Estimates, from a fitted model

# ML-estimated bulk modulus K [GPa]; ML-estimated thermal conductivity k [W/(m K)]; ML-estimated average atomic volume [Å³/atom]
V₀.₄₈₅Mn₀.₄₈₅Sb₂, 73 2.2 22.1
K₀.₉Cs₀.₁, 3.08 51 79.4
diruthenium trioxide (Pbcn, no. 60), 267 19 10.29
MnNi₁.₄Fe₀.₃₅Sb, 111 14 14.72
SiPO3, 24.5 8 14.46
Cu(BrO₃)₂, 23.2 2.1 14.68
Sn0.99Ge0.01F4, 37.4 4.8 13.15
Mg0.6Zn0.4O, 160 6.8 9.63
Sr₃CuSb₂O₉, 131 2.7 12.88
Ba₂YCd₂.₉Pb₀.₁O₆.₈₅, 104 1.3 15.76
Co₂S₃O₈, 38.4 2.7 13.09
Na(RuSb₃)₄, 99 2.2 23.2
CsAlGeO₄, 46.1 2.5 17.23
AlAu₁₂N₂, 133 17 16.48
Y₀.₁Eu₀.₉Zn₂Ge₂, 60 12 20.1
YbSb₄Pt, 84 6.9 25.1